Estimates, from a fitted model

For each compound: ML-estimated bandgap [eV]; ML-estimated static dielectric constant; ML-estimated rigidity modulus [gigapascals]
Na2TiIn2Se6: 1.8, 13, 10.0
NbTl3Se4: 1.7, 20, 8.1
BGa3N4: 4.0, 10, 135
RbGeHO3: 5.1, 6.3, 18.9
CuCdIn2Se4: 1.0, 11, 18.7
Na2In3AgSe6: 1.8, 14, 14.3
DyMnSbO0.9S0.1: 0.65, 21, 34.4
Na3Li4BrO3: 4.5, 7.8, 26.2
Cu1.32Ag0.68ZnSnSe4: 1.0, 12, 21.9
Y0.99Ce0.01GaO3: 4.9, 13, 81
KGaSe3: 2.1, 10, 10.7
CoP1.2As0.8O6: 3.5, 7.9, 52
Mg4SSe2Te (I-42m, no. 121): 3.5, 7.2, 16.7
PbBi0.2As0.8O2Br: 2.7, 32, 20.0
Cr1.32Ga0.68O3: 3.2, 11, 97
Cd2.97Mg0.03As2: 0.27, 22, 19.4
Sr3Dy2S2Cl8: 4.2, 10, 18.5
Rb3.75Li1.25TlO4: 2.2, 10, 14.5
MgW0.97Se0.03O4: 4.1, 12, 68
Al(BO2)3: 7.5, 6.0, 88
Pnnm Fe0.6Ru0.4Sb2: 0.06, 36, 74
MgSTe0.2O3.8: 5.7, 7.3, 39.1
NaLa(TeO4)2: 3.5, 12, 37.9
Rb2Al2Ge0.7Sn0.3S6: 3.1, 7.5, 11.7